Estimates, from a fitted model

For each compound: ML-estimated band gap [eV]; ML-estimated highest optical phonon frequency [cm-1]
BaLaAlSe$_{4}$ is 2.92, 356
Sr$_{2}$FeGe$_{0.5}$Si$_{1.5}$O$_{7}$ is 3.30, 1001
orthorhombic CuCdC$_{4}$S$_{4}$N$_{4}$ [Pbcn, No. 60] is 2.81, 2260
As$_{2}$GeMn is 0.85, 270
In$_{2}$GeAu$_{2}$S$_{6}$ is 2.22, 396
Zn$_{0.21}$Cd$_{0.79}$Fe$_{2}$S$_{4}$ is 0.86, 381
cubic S$_{0.04}$C$_{0.96}$ [Fd-3m, No. 227] is 2.97, 1535
Te0.9S0.1 is 0.54, 221
AgAs$_{0.85}$Sb$_{0.15}$S$_{2}$ is 1.97, 391
GeP$_{2}$ is 1.47, 427
Fe1.56Bi3.44S7 is 0.65, 324
orthorhombic BaHgGeTe$_{2.8}$O$_{1.2}$ [Ama2, No. 40] is 1.48, 570
AgAlCl$_{4}$ is 4.93, 484
Rb$_{2}$ZnGe$_{3}$Se$_{8}$ is 2.27, 320
Ca$_{3}$Mn$_{1.4}$Ru$_{0.6}$O$_{7}$ is 1.04, 737
Pt$_{0.92}$Pd$_{0.08}$Se$_{2}$ is 0.89, 234